Estimated by a model fitted to DFT

{"formula": "zinc-blende CdTe", "case": "V_Te defect adjacent to Be at an interstitial site", "xc": "estimated HSE06", "energy lowering upon pairing, v_Te(0) + Be_i(+2) → v_Te–Be_i(+2) [eV]": 0.82}